Rough figures, taken from calculations and perturbed at random.

The approximate HSE06 functional places the top of the highest hop in which the guest moves for vacancy-mediated Sn diffusion on the Si sublattice in 3C-CSi (singly positive, unpaired electrons: 1) at about 7.09 eV.
Using approximate r2SCAN, we find that the migration barrier (within the (0 0 1) plane) for Sb migration by the interstitial mechanism in La2O3 (P-3m1, hexagonal, charge +5) is about 2.17 eV.
What does approximate r2SCAN give for the partition energy (inside Al0.25Ga0.75N less inside GaN) of Be in place of Al or Ga at the interface of Al0.25Ga0.75N on GaN(0001) (2.85×10¹⁴ per cm²)? about 0.07 eV.
What does approximate r²SCAN (VASP, unrelaxed, k points: 2) give for the shift of the electron barrier of Se substituting for Si on the film side of the interface between Si and amorphous Ti0.50Si0.50 (sample 8, site 13, coordinated by 6 Ti and 1 Si)? -0.11 eV.
Question: For a bilayer with SiH on top of WS2 (remark: this method failed a lab check: barrier for holes), what is the hole barrier from the lower sheet into the upper in approximate r²SCAN+rVV10 with HSE06 band edges? Answer: -0.19 eV.
The approximate r2SCAN functional places the binding energy (positive if they attract) (Ga_Al(0) + O_i(0) → Ga_Al–O_i(0)) for the Ga-O pair (Ga_Al–O_i) in alpha-Al2O3 (R-3c) at about -0.17 eV.
Our approximate HSE06 with spin–orbit coupling estimate of the hole barrier from the first layer into the second for the interface of In0.75Al0.25P with Si0.03125Ge0.96875 (substrate: Ge(110)) is -0.9 eV.
According to approximate r²SCAN (Ansatz, on a learned potential's structure, grain ang: 15, mesh ang: 48, relaxed ang: 11), the segregation energy per defect for a Σ11(332) GB in Rh with interstitial C at site 1 equals 0.18 eV.
What does approximate HSE06 with spin–orbit coupling give for the electron barrier from the first layer into the second of the interface of In0.6875Al0.3125As with In0.8125Ga0.1875As0.8125Sb0.1875 (substrate: InAs(110))? -0.2 eV.
Based on approximate PBE0, the binding energy (positive if they attract) (Mg_Al(-1) + Zn_Al(-1) → Mg_Al–Zn_Al(-2)) for the Mg-Zn pair (Mg_Al–Zn_Al) in alpha-Al2O3 (R-3c) is estimated at -0.55 eV.
Method: approximate PBE0; property: binding energy (positive if they attract) (Si_Ga(+1) + O_i(-2) → Si_Ga–O_i(-1)); structure: the Si-O pair (Si_Ga–O_i) in monoclinic GaInO4Zn (P2/m, chemically ordered alloy); value: about 1.45 eV.
The unrelaxed work of separation for ML PdSe2 in contact with Zn(0001), according to approximate r²SCAN+rVV10, is 0.49 J/m².
Method: approximate r²SCAN+rVV10 with HSE06 band edges; property: electron barrier; structure: P4/mmm TaRu(110) on R-3m Ba3P2O8(01-15) (remark: this method failed a lab check: a barrier's change between two metals on one substrate); value: 1.8 eV.
For migration of the S interstitial in zinc-blende AsGa (net charge 0), approximate r2SCAN gives the migration barrier (in all three dimensions) as 0.34 eV.
In approximate r²SCAN+rVV10 with HSE06 band edges, the hole barrier from the lower sheet into the upper associated with a bilayer with MgBr2 on top of WSe2 (remark: this method failed a lab check: barrier for holes) is about 2.90 eV.
Turning to Pt3Pb on 3C-SiC(001) (remark: this method failed its lab check), the approximate r²SCAN with HSE06 band edges electron barrier amounts to 0.67 eV.
Our approximate r2SCAN estimate of the segregation energy at the deepest site for chlorine in tungsten at 600 K is about -2.85 eV.
